These calculated values have been blurred a little, so none is exact

We ran approximate HSE06 on the Na_Zn-H_i pair in wurtzite ZnO (remark: a level of Na_Zn may be missing) and found that its binding energy (positive if they attract) (Fermi level at the conduction band's bottom) is 1.22 eV.
We ran approximate HSE06 on a complex of Cd substituting for Ga and one Fe atom in place of a host Ga atom at nearest-neighbour separation in α-GaN and found that its complex binding energy for total charge 0 is 0.3 eV.
When the C_O-V_O complex in HfZrO4 in Pc (an ordered alloy) is calculated with approximate HSE06 (remark: the host may rearrange around C_O(+4)), the binding energy at E_F = mid-gap is 0.16 eV.
We ran approximate HSE06 on a complex of Fe on the Ga sublattice and Be on the Ga sublattice at nearest-neighbour separation in β-Ga2O3 in C2/m and found that its binding energy (positive if they attract) (Be_Ga(-1) + Fe_Ga(0) → Be_Ga–Fe_Ga(-1)) is 0.04 eV.
We ran approximate HSE06 on Mo on In's site next to interstitial H in bixbyite In2O3 in Ia-3 and found that its binding energy (positive if they attract) (Mo_In(+1) + H_i(+1) → Mo_In–H_i(+2)) is -0.31 eV.
When a nearest-neighbor pair of phosphorus substituting for carbon and beryllium on the silicon site in 4H-SiC in P63mc is calculated with approximate HSE06, the neutral-state association energy is 4.21 eV.
We ran approximate HSE06 on the first-neighbour pair formed by a single In atom replacing Sn and In occupying one Sn site in rutile SnO2 and found that its binding energy at E_F = the valence band's top is 0.05 eV.
We ran approximate HSE06 on a Se_S substitution next to a vacant S site in bulk 2H-MoS2 and found that its binding energy (positive if they attract) (Fermi level at the valence band's top) is -0.28 eV.
We ran approximate HSE06 on the Sn_Si-K_i pair in alpha-quartz SiO2 in P3221 (remark: the host may rearrange around Sn_Si–K_i(0)) and found that its neutral-state association energy is 2.9 eV.
We ran approximate HSE06 on a nearest-neighbor pair of a hydrogen atom at an interstitial site and a hydrogen interstitial in zinc-blende ZnTe and found that its binding energy (Fermi level at the conduction band's bottom) is 0.69 eV.
When Sn on C's site next to interstitial C in diamond is calculated with approximate HSE06 (remark: Sn_C–C_i(+1) may not be converged), the binding energy of the pair in charge state +1 is 1.89 eV.
When a vacancy of W next to a vacancy of W in bulk 2H-WS2 is calculated with approximate HSE06 (remark: v_W–v_W(-2) may not be converged), the binding energy (positive if they attract) (v_W(-1) + v_W(-1) → v_W–v_W(-2)) is 2.37 eV.
When C on the N sublattice in the first coordination shell of Zr substituting for Al in w-AlN is calculated with approximate HSE06, the binding energy for C_N(0) + Zr_Al(+1) → C_N–Zr_Al(+1) is -0.16 eV.
When an Al atom occupying a Zr site next to C substituting for O in monoclinic ZrO2 is calculated with approximate HSE06, the binding energy, neutral complex from neutral partners is 3.41 eV.
When a complex of an Al atom occupying a Ga site and Mg at a Zn site in crystalline InGaZnO4, with Ga and Zn ordered in rows is calculated with approximate HSE06, the pair binding energy at total charge 0 is -0.7 eV.
When Ge on the Si site next to a vacancy on the N site in beta-Si3N4 in P63/m is calculated with approximate HSE06, the association energy for Ge_Si(0) + v_N(0) → Ge_Si–v_N(0) is 1.06 eV.
We ran approximate HSE06 on the nearest-neighbour configuration of the O monovacancy and the V_O defect in rutile GeO2 in P42/mnm (remark: v_O–v_O(+4) may not be converged) and found that its binding energy evaluated at the valence band's top is -0.39 eV.
We ran approximate HSE06 on a nearest-neighbor pair of a V_Al vacancy and F at an O site in θ-Al2O3 (remark: v_Al(+2) can rearrange into a lower defect; the host may rearrange around v_Al(+2)) and found that its binding energy evaluated at the valence band's top is -0.57 eV.
When a Mg_Hf substitution next to a Sn_Hf substitution in monoclinic HfO2 in P21/c is calculated with approximate HSE06, the binding energy for Mg_Hf(-2) + Sn_Hf(-2) → Mg_Hf–Sn_Hf(-4) is -0.35 eV.
When Zn replacing a Ga atom beside Si replacing an As atom in zinc-blende GaAs in F-43m is calculated with approximate HSE06, the stabilization energy of the pair in Si_As(-1) + Zn_Ga(-1) + h⁺ → Si_As–Zn_Ga(-1) is 0.01 eV.
When a nearest-neighbor pair of an extra, interstitial H atom and a F_i interstitial in SiGe, ordered as zinc blende (the real alloy is random) is calculated with approximate HSE06 (remark: F_i can rearrange into a lower defect), the binding energy, neutral complex from neutral partners is 2.01 eV.
When the N-on-O substitution adjacent to substitutional Al on the Mg site in rock-salt MgO is calculated with approximate HSE06 (remark: Al_Mg–N_O(+4) may not be converged), the pair binding energy at total charge +4 is -0.84 eV.
When Na replacing a Sn atom next to a vacancy on the Sn site in alpha-SnO in P4/nmm is calculated with approximate HSE06, the binding energy (Fermi level at mid-gap) is 0.22 eV.
We ran approximate HSE06 on Al at a Zn site paired with a H interstitial in zinc-blende ZnSe and found that its neutral binding energy is 2.94 eV.